Rough figures, taken from calculations and perturbed at random.

As for the Ge/Si₀.₂₅Ge₀.₇₅(001) heterojunction with an interfacial Ge or Si atom replaced by Sb (1.59·10¹⁴ at./cm²) (remark: the alloy is an ordered stand-in), the E(impurity at interface) − E(impurity in bulk Ge) with approximate r2SCAN comes out at about -0.02 eV.
We report the approximate r²SCAN+rVV10 W_sep for a MgGeP₂(001)/Sr₃As₄(110) stack as about 1.69 J/m².
If you need the change in electron barrier height (ΔΦ_B,n) for the gallium dopant occupying germanium site 4, surrounded by 3 Ti, 2 Ge and 2 Si, in the film of an a-Ti₀.₃₃(Si,Ge)0.67-on-Si₀.₅Ge₀.₅ contact (sample 3), approximate HSE06 with spin–orbit coupling gives about 0.17 eV.
Note on Ga on Al's site next to N on O's site in θ-Al2O3 (C2/m): ε(0/1-) − E_v with approximate HSE06 is 2.61 eV.
The predicted ε(1+/0) − E_v for a nitrogen–silicon divacancy (VN–VSi) in sinoite (Si₂N₂O) (remark: v_N–v_Si can rearrange into a lower defect), using approximate r2SCAN, is 0.29 eV.
Entry for a magnesium–titanium defect pair (MgSi–TiSi) in beta-Si₃N₄: approximate HSE06 binding energy (neutral defects, positive if bound) = 0.57 eV.
Approximate r2SCAN metastable ε(1-/2-) − E_v for a lanthanum–lanthanum defect pair (LaHf–LaHf) in hafnium zirconium oxide HfZrO₄ (No. 7, alloy with ordered site occupancy) (remark: La_Hf–La_Hf(-2) can rearrange into a lower defect; La_Hf–La_Hf can rearrange into a lower defect): about 0.7 eV.
